## Mn3(NbO4)2 (P21/c), (001) surface, from the bulk band edges
ML-r2SCAN+U results
valence band maximum below the vacuum level: 6.06 eV

## Ra2BiSbO6(010) slab (C2/m, monoclinic), from the bulk band edges
ML-DFT-r2SCAN results
valence band maximum below the vacuum level: 4.44 eV

## ZnMnSe2(11-20) slab (P3m1, trigonal), from the bulk band edges
ML-DFT-HSE06 results
valence band maximum below the vacuum level: 6.30 eV

## Ba3(PO4)2 (R-3m), (01-15) surface, from the bulk band edges
ML-DFT-r2SCAN results
valence band maximum below the vacuum level: 6.46 eV

## LaCu3O6(013) slab (Imma, orthorhombic), from the bulk band edges
ML-r2SCAN+rVV10 results
valence band maximum below the vacuum level: 6.01 eV

## ScNbO4(011) slab (P2/c, monoclinic), from the bulk band edges
ML-DFT-HSE06 results
valence band maximum below the vacuum level: 7.12 eV

## Mn2SnO5(011) slab (P-1, triclinic), from the bulk band edges
ML-DFT-HSE06 results
valence band maximum below the vacuum level: 6.77 eV

## ordered Ga0.875Al0.125Sb(110) slab (F-43m, cubic), from the bulk band edges
ML-DFT-HSE06 results
valence band maximum below the vacuum level: 4.85 eV

## Cd2P2O7(10-1) slab (C2/c, monoclinic), from the bulk band edges
ML-DFT-r2SCAN results
valence band maximum below the vacuum level: 7.78 eV

## Th2N2Te(0001) slab (P-3m1, trigonal), from the bulk band edges
ML-DFT-HSE06 results
valence band maximum below the vacuum level: 5.62 eV

## CuCdAlSe3 (Cm), (010) surface, from the bulk band edges
ML-DFT-HSE06 results
valence band maximum below the vacuum level: 5.54 eV

## CaLaAuTe3 (P21/m), (10-2) surface, from the bulk band edges
ML-DFT-HSE06 results
valence band maximum below the vacuum level: 5.11 eV

## SrSe2N2 (Pnnm), (110) surface, from the bulk band edges
ML-DFT-r2SCAN results
valence band maximum below the vacuum level: 5.12 eV

## Ca2BN2H (I4/mmm), (110) surface, from the bulk band edges
ML-DFT-r2SCAN results
valence band maximum below the vacuum level: 3.93 eV

## Ra2CoN2(103) slab (I4/mmm, tetragonal), from the bulk band edges
ML-DFT-r2SCAN results
valence band maximum below the vacuum level: 2.52 eV

## KTaF6(111) slab (Fm-3m, cubic), from the bulk band edges
ML-DFT-r2SCAN results
valence band maximum below the vacuum level: 9.97 eV

## GaNbO4(100) slab (C2/m, monoclinic), from the bulk band edges
ML-r2SCAN+U results
valence band maximum below the vacuum level: 9.37 eV

## K3BSb2(11-1) slab (C2/c, monoclinic), from the bulk band edges
ML-r2SCAN+rVV10 results
valence band maximum below the vacuum level: 3.31 eV

## Lu2NiCrO6(110) slab (P21/c, monoclinic), from the bulk band edges
ML-DFT-HSE06 results
valence band maximum below the vacuum level: 6.21 eV

## CrO3(001) slab (C2/c, monoclinic), from the bulk band edges
ML-DFT-r2SCAN results
valence band maximum below the vacuum level: 8.84 eV

## AmScTiAuO7 (I-42m), (102) surface, from the bulk band edges
ML-DFT-HSE06 results
valence band maximum below the vacuum level: 6.93 eV

## BaY2NiO5 (Immm), (100) surface, from the bulk band edges
ML-DFT-HSE06 results
valence band maximum below the vacuum level: 4.50 eV

## Sr3P2O2S6(10-12) slab (P-3m1, trigonal), from the bulk band edges
ML-DFT-HSE06 results
valence band maximum below the vacuum level: 5.81 eV

## B6N3S4Cl(102) slab (Pnma, orthorhombic), from the bulk band edges
ML-DFT-r2SCAN results
valence band maximum below the vacuum level: 6.53 eV

## TlSrVO4 (P-6c2), (10-10) surface, from the bulk band edges
ML-DFT-r2SCAN results
valence band maximum below the vacuum level: 6.11 eV

## CrO2I2(10-1) slab (P21/c, monoclinic), from the bulk band edges
ML-DFT-HSE06 results
valence band maximum below the vacuum level: 6.32 eV

## Rb2Ag(OCN)3(001) slab (P21/c, monoclinic), from the bulk band edges
ML-DFT-HSE06 results
valence band maximum below the vacuum level: 5.91 eV

## Tl2MoF5(100) slab (Pnma, orthorhombic), from the bulk band edges
ML-DFT-HSE06 results
valence band maximum below the vacuum level: 5.44 eV

## Cu2CdSnSe2S2(01-1) slab (P-1, triclinic), from the bulk band edges
ML-DFT-HSE06 results
valence band maximum below the vacuum level: 5.82 eV

## MnV2O6 (C2/m), (100) surface, from the bulk band edges
ML-DFT-HSE06 results
valence band maximum below the vacuum level: 6.32 eV

## Bi6O7(SeO4)2(010) slab (Ccc2, orthorhombic), from the bulk band edges
ML-DFT-HSE06 results
valence band maximum below the vacuum level: 7.50 eV

## Ca3BiN(211) slab (Pm-3m, cubic), from the bulk band edges
ML-r2SCAN+rVV10 results
valence band maximum below the vacuum level: 2.44 eV